A fitted model's guesses for real and hypothetical materials (not simulated directly).

[ML-HSE06] Mg6Ge9N16 (space group P1, triclinic): electronic permittivity = 4.49
[ML-r2SCAN] Y4Sc2Al4S3O12 (space group P63/m): electronic permittivity = 4.41
[ML-PBEsol] Ti2CuSb3 (space group C2/m), (201) surface: work function = 4.59 eV
[ML-RPBE] Sc3Pt4 (space group R-3), (14-50) surface: adsorption energy of CO by RPBE = -1.19 eV